Machine-learning estimates, not calculations

Formula & Theory & Remark & Result \\
\hline
Ni (001)/VB (111) & ML-predicted r²SCAN+rVV10 & this method has passed no lab check, and failed one on pairs that react & ideal work of separation (W_sep) 4.86 J m-2 \\
TiB (101) grown on RhTe (101̄0) & ML-predicted r²SCAN+rVV10 & - & separation work 3.61 J m-2 \\
Fm-3m NaF(100) on R3m KBrO3(11-20) & ML-predicted r²SCAN+rVV10 & - & separation work 0.34 J m-2 \\
P21/m ZrTe3(001) on Fdd2 Ba3P4(100) & ML-predicted r²SCAN+rVV10 & this method failed a lab check: work of separation & separation work 0.65 J m-2 \\
Co₂MnSi (110) grown on CuBr (110) & ML-predicted r²SCAN+rVV10 & this method failed a lab check: work of separation & separation work 1.3 J m-2 \\
VN (100) grown on UO₃ (100) & ML-predicted r²SCAN+rVV10 & this method failed a lab check: work of separation & separation work 0.92 J m-2 \\
AlGaN₂ (100) [wurtzite (11-20)] grown on MnTiO₃ (011̄2) & ML-predicted r²SCAN+rVV10 & - & separation work 3.17 J m-2 \\
P63/mmc K3Sb(10-10) on Cmcm BaPdS2(110) & ML-predicted r²SCAN+rVV10 & - & separation work 0.7 J m-2 \\
Tm (101̄0) grown on LaOF (101) & ML-predicted r²SCAN+rVV10 & this method failed a lab check: work of separation & separation work 1.61 J m-2 \\
Cmcm TiSi2(010) on I-43d Sc4C3(110) & ML-predicted r²SCAN+rVV10 & this method failed a lab check: work of separation & separation work 2.34 J m-2 \\
K₂S₃ (010) grown on KBr (100) & ML-predicted r²SCAN+rVV10 & - & separation work 0.3 J m-2 \\
InPS₄ (100) grown on SiSe₂ (110) & ML-predicted r²SCAN+rVV10 & - & separation work 0.16 J m-2 \\